Estimates for ideal, clean interfaces

With surrogate r2SCAN+rVV10, we obtain for a dirhodium phosphide (110) (Fm3̄m)/molybdenum monocarbide (101̄0) (P6̄m2) junction a work of separation of 3.72 J/m².

Calculations on a copper aluminum oxide (011̄2) (R3̄m)/alumina(100) (C2/m) junction with surrogate r2SCAN+rVV10 yield a work of separation of 1.48 J/m².

Calculations on C2/m TaTe2(20-1) on P21/m Ir4Si5(10-1) with surrogate r2SCAN+rVV10 yield a work of separation of 1.16 J/m².

With surrogate r2SCAN+rVV10, we obtain for a palladium(100) (Fm3̄m)/tungsten disilicide (001) (I4/mmm) junction a work of separation of 4.83 J/m².

Calculations on a hafnium(0001) (P6₃/mmc)/magnesium bismuthate (101) (P4₂/mnm) junction with surrogate r2SCAN+rVV10 (remark: this method failed a lab check: work of separation) yield a work of separation of 8.84 J/m².

Calculations on Pm-3m TmTl(110) on C2/c LiTa3O8(110) with surrogate r2SCAN+rVV10 (remark: this method failed a lab check: work of separation) yield a work of separation of 1.85 J/m².

Calculations on platinum(001) in contact with spinel-type zinc aluminate (001) with surrogate r2SCAN+rVV10 (remark: this method failed a lab check: a work of adhesion's change between two substrates) yield a work of separation of 1.56 J/m².

Calculations on Pm-3m ZrIr3(100) on P63/mmc Pt2Si3(10-10) with surrogate r2SCAN+rVV10 yield a work of separation of 4.7 J/m².

With surrogate r2SCAN+rVV10, we obtain for a niobium gallium carbide (0001) (P6₃/mmc)/ScAlN₂(010) (Pmc2₁) [wurtzite (10-10)] junction (remark: this method failed a lab check: work of separation) a work of separation of 2.54 J/m².

Calculations on a BaAgSb(0001) (P6₃/mmc)/SrMg₂Sb₂(0001) (P3̄m1) junction with surrogate r2SCAN+rVV10 yield a work of separation of 0.84 J/m².

Calculations on an YPt₂(100) (Fd3̄m)/zirconia(110) (Pca2₁) junction with surrogate r2SCAN+rVV10 (remark: this method failed a lab check: work of separation) yield a work of separation of 2.27 J/m².

With surrogate r2SCAN+rVV10, we obtain for a gallium arsenide (111)A (F4̄3m)/ceria(111) (Fm3̄m) junction a work of separation of 1.45 J/m².

Calculations on a PtCoO₂(0001) (R3̄m)/gadolinium scandate (110) (Pnma) junction with surrogate r2SCAN+rVV10 (remark: this method failed a lab check: work of separation) yield a work of separation of 2.63 J/m².

With surrogate r2SCAN+rVV10, we obtain for an iridium oxide (100) (P4₂/mnm)/magnesium antimonide (0001) (P3̄m1) junction (remark: this method failed a lab check: work of separation) a work of separation of 1.88 J/m².

With surrogate r2SCAN+rVV10, we obtain for a cobalt disilicide (110) (Fm3̄m)/iron disulfide (100) (Pa3̄) junction (remark: this method failed a lab check: work of separation) a work of separation of 1.63 J/m².

Calculations on Re(0001) on TiAl-ended Ti3AlN(111) (antiperovskite structure) with surrogate r2SCAN+rVV10 (remark: this method has passed no lab check, and failed one on pairs that react) yield a work of separation of 5.21 J/m².

With surrogate r2SCAN+rVV10, we obtain for a calcium telluride (100) (Fm3̄m)/SrZn₂P₂(101̄1) (P3̄m1) junction a work of separation of 0.4 J/m².

Calculations on a cadmium sulfide (110) (F4̄3m)/rubidium iodide (110) (Fm3̄m) junction with surrogate r2SCAN+rVV10 yield a work of separation of 0.34 J/m².

Calculations on an aluminum arsenate (011̄2) (P3₁21)/Sr₄As₂O(001) (I4/mmm) junction with surrogate r2SCAN+rVV10 yield a work of separation of 1.56 J/m².

Calculations on a palladium(100) (Fm3̄m)/Ta₃Al₂C(100) (P4₁32) junction with surrogate r2SCAN+rVV10 yield a work of separation of 4.88 J/m².

With surrogate r2SCAN+rVV10, we obtain for a cesium(110) (Im3̄m)/ZrW₂(110) (Fd3̄m) junction a work of separation of 0.9 J/m².

Calculations on a PaAs(100) (Fm3̄m)/Co₂FeAl(111) (Fm3̄m) junction with surrogate r2SCAN+rVV10 yield a work of separation of 4.11 J/m².

Calculations on P4/nmm LaOCl(001) on P63/mmc SrIn2P2(0001) with surrogate r2SCAN+rVV10 yield a work of separation of 0.54 J/m².

Calculations on a gold(100) (Fm3̄m)/iron diarsenide (010) (Pnnm) junction with surrogate r2SCAN+rVV10 (remark: this method failed a lab check: work of separation) yield a work of separation of 1.78 J/m².

Calculations on a VIr₃(100) (Pm3̄m)/tungsten(100) (Im3̄m) junction with surrogate r2SCAN+rVV10 yield a work of separation of 6.27 J/m².

With surrogate r2SCAN+rVV10, we obtain for a ruthenium diboride (001) (Pmmn)/strontium zinc oxide (001) (Pnma) junction (remark: this method failed a lab check: work of separation) a work of separation of 1.76 J/m².

Calculations on a dicopper tin trisulfide (010) (Cc)/gallium nitride (112̄0) (P6₃mc) junction with surrogate r2SCAN+rVV10 yield a work of separation of 0.69 J/m².

Calculations on an yttrium disilicide (001) (I4₁/amd)/tantalum hemicarbide (0001) (P3̄m1) junction with surrogate r2SCAN+rVV10 yield a work of separation of 4.36 J/m².

With surrogate r2SCAN+rVV10, we obtain for Fm-3m PbTe(111) on P-421m BaTe3(101) a work of separation of 0.44 J/m².

With surrogate r2SCAN+rVV10, we obtain for Na(110) on LiGaO2(100) (β-NaFeO2 structure) (remark: this method failed a lab check: a work of adhesion's change between two substrates) a work of separation of 1.47 J/m².